## ScMgCu₄Al₂ (space group P4/mmm)
ML-r2SCAN results
spectral position of the reflectivity minimum: 439 nm

## Mg₃ZrCu₈ (space group R3)
ML-r2SCAN results
spectral position of the reflectivity minimum: 490 nm

## Au₂NiAg (space group P4/mmm)
ML-r2SCAN results
spectral position of the reflectivity minimum: 497 nm

## ordered Ba₀.₅Sr₀.₅LiSiNi₃ (space group Amm2)
ML-r2SCAN+rVV10 results
spectral position of the reflectivity minimum: 479 nm

## CoRh₂Ir (space group Cm)
ML-r2SCAN results
spectral position of the reflectivity minimum: 495 nm

## MnRh2Zn (space group Fm-3m)
ML-r2SCAN results
spectral position of the reflectivity minimum: 448 nm

## Ca₂CuZn₃Ga₄ (space group P-4m2)
ML-r2SCAN results
spectral position of the reflectivity minimum: 464 nm

## V₅Fe₄Pd (space group P4/mmm)
ML-r2SCAN results
spectral position of the reflectivity minimum: 505 nm

## Ca₂C (space group Fd-3m)
ML-r2SCAN results
spectral position of the reflectivity minimum: 423 nm

## SrAu4Ga8Si (space group P4mm)
ML-r2SCAN results
spectral position of the reflectivity minimum: 606 nm

## Y2IrZnO (space group Imm2)
ML-r2SCAN results
spectral position of the reflectivity minimum: 490 nm

## SrLa₃Mg₈Sn₃Ge (space group P3m1)
ML-r2SCAN results
spectral position of the reflectivity minimum: 541 nm

## SrLa₂YIr (space group P4/mmm)
ML-r2SCAN results
spectral position of the reflectivity minimum: 498 nm

## La3IrCr3Sn2 (space group P-62m)
ML-r2SCAN results
spectral position of the reflectivity minimum: 510 nm

## ordered Sr₃Mg₀.₅Zn₀.₅ (space group I4/mmm)
ML-r2SCAN results
spectral position of the reflectivity minimum: 440 nm

## La₂Ir₃ZnAl₄ (space group P-4m2)
ML-r2SCAN results
spectral position of the reflectivity minimum: 589 nm